# Properties predicted by machine learning for materials that may not exist (not simulated directly)

GaGe2As (space group #122), As_Ga center, at the chemical potential limit most favorable to the defect
functional: ML-r2SCAN+rVV10 with HSE06 band edges
remark: further charges may be stable
defect formation energy of the 0 charge state for E_F at the valence band edge: 1.83 eV

Li6Ho(BO3)3 (space group #14), Si_B center, at the chemical potential limit most favorable to the defect
functional: ML-r2SCAN with HSE06 band edges
remark: further charges may be stable
defect formation energy of the 0 charge state for E_F at the valence band edge: 2.30 eV